# Machine-learning estimates for possibly hypothetical materials (not first-principles results)

ML-r²SCAN+rVV10 gives cubic MgPd(110) grown on fcc Cu(110), coincidence cell 2 (remark: this method failed a lab check) a separation work of 2.74 J/m2.

ML-r²SCAN+rVV10 gives cubic BaZrO3(100) grown on B20 PdGa(100) (remark: this method failed a lab check) a separation work of 1.22 J/m2.

ML-r²SCAN+rVV10 predicts that monoclinic Sr2Ru3O10(10-1) grown on γ-Bi2MoO6(100) (remark: this method failed a lab check) has a separation work of 1.10 J/m2.

ML-r²SCAN+rVV10 predicts that I-42d CuGaSe2(101) on I4/mcm CuAl2(110) (remark: this method failed a lab check) has a separation work of 1.24 J/m2.

ML-r²SCAN+rVV10 predicts that cubic PtAl(111) grown on cubic Lu2Ti2O7(100) (remark: this method failed a lab check) has a separation work of 1.76 J/m2.

ML-r²SCAN+rVV10 gives cubic TaC(100) grown on cubic BaNbO3(100) (remark: this method failed a lab check) a separation work of 2.16 J/m2.

ML-r²SCAN+rVV10 gives Pnma SrRuO3(100) on Fm-3m NaBr(110), fit 3 (remark: this method failed a lab check) a separation work of 0.92 J/m2.

ML-r²SCAN+rVV10 gives hexagonal MgTe(11-20) grown on zinc-blende AlSb(100) (remark: this method failed a lab check) a separation work of 0.73 J/m2.